Surrogate-model predictions

| crystal | functional | remark | work of interfacial separation [J/m^2] |
|---|---|---|---|
| film of C49 ZrSi₂ (001) on rhombohedral BaGeF₆ (011̄2) | estimated r2SCAN+rVV10 | this method failed a lab check: work of separation | 0.82 |
| film of cubic Rb₂PtCl₆ (110) on orthorhombic Sr₂Ta₂O₇ (010) | estimated r2SCAN+rVV10 | - | 0.23 |